Calculated results with some random noise added

Task: estimate the approximate HSE06 result for a complex of C on the B site and an extra, interstitial H atom in zinc-blende BN.
Answer: defect-pair binding energy for C_B(+1) + H_i(-1) → C_B–H_i(0) 3.38 eV

Task: estimate the approximate HSE06 result for the nearest-neighbour pair of a single Mg atom replacing Ga and a vacant Ga site in zinc-blende GaP (remark: Mg_Ga–v_Ga(-1) can rearrange into a lower defect; Mg_Ga–v_Ga can rearrange into a lower defect; v_Ga can rearrange into a lower defect).
Answer: binding energy (positive if they attract) (Mg_Ga(-1) + v_Ga(0) → Mg_Ga–v_Ga(-1)) 0.51 eV

Task: estimate the approximate HSE06 result for the B_C-Mg_Si pair in 4H-SiC (remark: B_C–Mg_Si can rearrange into a lower defect).
Answer: -1/-2 thermodynamic level (from VBM) 2.12 eV

Task: estimate the approximate HSE06 result for a nearest-neighbor pair of an extra, interstitial O atom and Se at a Si site in silicon.
Answer: energy of the +2/+1 transition above the valence band top 0.06 eV

Q: What does approximate HSE06 give for C on O's site next to Ge on Si's site in α-quartz SiO2 [P3221] (remark: C_O–Ge_Si(+2) has rearranged away from the named sites; C_O–Ge_Si can rearrange into a lower defect)?
A: The location of ε(+2/0) above the valence band edge is 3.16 eV.

Task: estimate the approximate HSE06 result for an empty Ga lattice site immediately neighbouring Si substituting for Ga in crystalline InGaZnO4, with Ga and Zn ordered in rows (remark: Si_Ga–v_Ga can rearrange into a lower defect; the host may rearrange around v_Ga(0); v_Ga can rearrange into a lower defect).
Answer: binding energy (positive if they attract) (Fermi level at mid-gap) 0.88 eV

Task: estimate the approximate HSE06 result for Hf on Al's site next to Zn on Al's site in α-Al2O3.
Answer: association energy for Hf_Al(+1) + Zn_Al(+1) → Hf_Al–Zn_Al(+2) -0.08 eV

Task: estimate the approximate HSE06 result for a N_O substitution next to Na at a Mg site in rock-salt MgO.
Answer: energy lowering upon pairing, N_O(+1) + Na_Mg(-1) → N_O–Na_Mg(0) 0.5 eV

Q: What does approximate HSE06 give for the Sr_Hf substitutional defect and W on the Hf sublattice side by side in monoclinic HfO2?
A: The binding energy for Sr_Hf(-2) + W_Hf(+1) → Sr_Hf–W_Hf(-1) is 0.84 eV.

Q: What does approximate HSE06 give for the In_Ga-Mn_Ga pair in α-GaN?
A: The charge-conserving binding energy for In_Ga(0) + Mn_Ga(0) → In_Ga–Mn_Ga(0) is 0.24 eV.

Q: What does approximate HSE06 give for one N atom in place of a host O atom as a nearest neighbour of the Sr-on-Hf substitution in HfZrO4 [Pc] (an ordered alloy)?
A: The binding energy with the Fermi level at the conduction band's bottom is -0.36 eV.

Task: estimate the approximate HSE06 result for Ti on the Ga sublattice with the Al_Ga substitutional defect as its nearest neighbour in β-Ga2O3.
Answer: binding energy when E_F lies at mid-gap -0.57 eV

Task: estimate the approximate HSE06 result for In on Ge's site next to Sb on Ge's site in germanium.
Answer: pair binding energy (In_Ge(-1) + Sb_Ge(+1) → In_Ge–Sb_Ge(0)) 0.84 eV

Task: estimate the approximate HSE06 result for the Zn_In-F_i complex in bixbyite In2O3 [Ia-3] (remark: Zn_In–F_i can rearrange into a lower defect).
Answer: -1/-2 charge-state transition energy above the VBM 1.49 eV

Q: What does approximate HSE06 give for Mg on the C site beside a Be atom occupying a C site in cubic diamond (C)?
A: The energy of the +1/0 transition above the valence band top is 0.59 eV.

Q: What does approximate HSE06 give for a single Zn vacancy paired with the V_Zn defect at nearest-neighbour distance in zinc-blende ZnTe (remark: v_Zn–v_Zn can rearrange into a lower defect)?
A: The binding energy (positive if they attract) (Fermi level at the conduction band's bottom) is -1.46 eV.

Task: estimate the approximate r2SCAN result for the +1 state of the interstitial Cu atom in anatase TiO2.
Answer: hopping barrier for long-range diffusion (in all three dimensions) 0.84 eV

Q: What does approximate HSE06 give for the 0 state of the interstitial N atom in CdTe (zinc-blende, unpaired electrons: 1) (remark: The search reached its limit of time before it had tried every likely hop, so a lower path is likelier than usual)?
A: The migration barrier (in all three dimensions) is 1.44 eV.

Q: What does approximate HSE06 give for a complex of N replacing an O atom and a vacancy on the O site in hexagonal La2O3 (remark: a level of N_O–v_O may be missing)?
A: The ε(-1/-2) above the valence band maximum is 5.28 eV.

Task: estimate the approximate r2SCAN result for interstitial Sb atoms carrying total charge +3 in GeO2 (α-quartz).
Answer: migration enthalpy (along [0 0 1]) 0.53 eV

Task: estimate the approximate HSE06 result for the B_Si-V_Ge pair in SiGe, ordered as zinc blende (the real alloy is random) (remark: B_Si–v_Ge(+1) can rearrange into a lower defect; B_Si–v_Ge(0) can rearrange into a lower defect; at or just beyond a band edge in HSE06).
Answer: thermodynamic +1/0 level above the valence band 0.26 eV

Task: estimate the approximate HSE06 result for Ta at a site normally held by W in the first coordination shell of N substituting for Se in 2H-WSe2.
Answer: binding energy (positive if they attract) (N_Se(0) + Ta_W(-1) → N_Se–Ta_W(-1)) 0.12 eV

Task: estimate the approximate r2SCAN result for the 0 state of the S interstitial in SrTiO3 (tetragonal).
Answer: diffusion barrier (in all three dimensions) 1.04 eV

Task: estimate the approximate HSE06 result for a vacancy left by a missing N atom as a nearest neighbour of one O atom in place of a host N atom in wurtzite AlN.
Answer: ε(-1/-2) − E_V 5.36 eV